Learned estimates of DFT results for possibly hypothetical materials (not first-principles results):

compound & functional & remark & density [g/cm³] \\
\hline
amorphous 75ZrO2·19.4Al2O3·3.1P2O5·2.5B2O3 & ML-r2SCAN+rVV10 & a learned potential made the glass & 4.6 \\
amorphous 71.8HfO2·21.2La2O3·7.1Y2O3 & ML-r2SCAN+rVV10 & a learned potential made the glass & 7.8 \\
amorphous 83.7SnO2·12.8In2O3·3.5Al2O3 & ML-r2SCAN+rVV10 & a learned potential made the glass & 6.5 \\
amorphous 75SiO2·20ZrO2·5MgO & ML-r2SCAN+rVV10 & a learned potential made the glass & 2.8 \\